Task: estimate the ML-r2SCAN with HSE06 band edges result for Dy replacing Zn (Dy$_{Zn}$) in Ba2 N2 Zn1 (I4/mmm) (under the most favorable growth conditions for the defect) (remark: further charges may be stable).
Answer: energy of formation for net charge 0 with the electron chemical potential at the VBM 2.15 eV

Task: estimate the ML-r2SCAN with HSE06 band edges result for O on the F site (O$_{F}$) in Ba$_5$V$_3$O$_{12}$F apatite (under the most favorable growth conditions for the defect) (remark: further charges may be stable).
Answer: energy of formation for net charge 0 with the electron chemical potential at the VBM 0.72 eV